The numbers that follow are not calculations or measurements: all are machine-learned estimates of what the specified method would give. Some random noise has been added.

For an overlayer of Pd(001) on Sr-terminated SrSnO3(010) with N impurities at 3.1e14 cm⁻² at the buried interface (remark: this method failed a lab check: a work of adhesion's change between two substrates), the relaxed work of adhesion at the estimated r2SCAN+rVV10 level of theory is 0.9 J/m2.
Estimated DFT (r2SCAN) best-site segregation energy (interface minus semiconductor interior) for an extra Ta atom between lattice sites placed at the MoNi4-on-Si(111) interface (remark: an idealized interface): -2.8 eV.
The E$_{bind}$ for neutral pair from neutral constituents (positive means attraction) that estimated hybrid DFT (HSE06) assigns to a nearest-neighbor Hf$_{i}$–Nb$_{i}$ pair in zinc-blende Si$_{0.5}$Ge$_{0.5}$ (F$\bar{4}$3m, compositionally ordered alloy) is about 1.4 eV.
Density functional theory with estimated DFT (r2SCAN) puts the segregation energy for an extra Li atom between lattice sites at the boundary between Si(111) and a film of Mg (remark: an idealized interface) at 0.00 eV.
Here the energy of segregation (dopant at the optimal interface site minus dopant in the semiconductor) for As occupying one Si site at the boundary between Si(100) and a film of Pt (fcc) (remark: an idealized interface) is given by estimated DFT (r2SCAN) as about -0.9 eV.
The estimated hybrid DFT (HSE06) value of the total binding energy (energy released on assembling the neutral cluster from isolated neutral defects) for the vacancy-centred In3BeV cluster in diamond cubic elemental silicon (Fd$\bar{3}$m) is 6.24 eV.
The estimated hybrid DFT (HSE06) binding energy (> 0 is attractive) for neutral defects for the complex formed by a tellurium vacancy defect and nickel in an interstitial position in ZnTe is 1.7 eV.
In estimated DFT (r2SCAN), the segregation energy per dopant atom associated with a single Sc interstitial located at the Ge(100)/SrSi (relaxed from COD 1538529) boundary (remark: an idealized interface) is -1.7 eV.
Result for a Pd–Sr defect pair (Pd_{Si}–Sr_{Si}) in silicon-I, estimated hybrid DFT (HSE06) level, pairing energy (neutral defects, > 0 is attractive): 1.9 eV.
With the estimated DFT (r2SCAN) functional, the interfacial work of separation (both surfaces relaxed, impurity retained by the one that binds it more strongly) for Sr(001)/BaO-terminated BaZrO3(001) with Mn at 4.3 atoms per nm² between film and substrate (remark: not checked against measurements) works out to 0.6 J/m2.
The estimated DFT (r2SCAN) value of the segregation energy (final minus initial energy as the dopant leaves the semiconductor interior for the best interface site) for an interface between Ti3Ir and Si(110) containing C occupying one Si site (remark: an idealized interface) is about -0.09 eV.
The estimated r2SCAN+rVV10 prediction for the relaxed film-substrate work of separation of Au(001) bonded to Ru-terminated RuSi(111) with S at 2/3 monolayer coverage in between (remark: this method has passed no lab check, and failed one on pairs that react) is about 0.8 J/m2.
The estimated hybrid DFT (HSE06) binding energy (positive if they attract) (between neutral defects) for S on C's site next to interstitial Zn in 3C-SiC (F-43m) is 0.3 eV.
Modelling B substituting for Si at an interface site in the Ta2C (relaxed from COD 8101059)/Si(100) stack (remark: an idealized interface) with estimated DFT (r2SCAN), one finds that the energy of segregation (dopant at the optimal interface site minus dopant in the semiconductor) is -0.8 eV.
For the (F_{i} + Hf_{Ge}) complex in zinc-blende Si0.5Ge0.5 (F-43m, no. 216, an ordered alloy), we find the estimated hybrid DFT (HSE06) binding energy (neutral defects, positive if bound) to be 1.8 eV.
Estimated hybrid DFT (HSE06) | a Nb interstitial paired with substitutional In in diamond-cubic germanium | binding energy (positive if they attract) (between neutral defects) | 1.6 eV
